Estimates, from a fitted model

# ML-estimated highest phonon frequency [THz]; ML-estimated ΔH_f [eV/atom]
Ga2Mn2Se5: 8.95, -0.78
MgMoS4: 15.3, -0.84
Ba2FeO5Sc: 21.7, -2.97
Al2EuP2: 12.8, -1.01
F6PdSr: 18.1, -2.49
holmium thiophosphate: 17.4, -1.21
Li2MoO19W5: 31.8, -2.17
FeGe4H6S6: 52.6, -0.25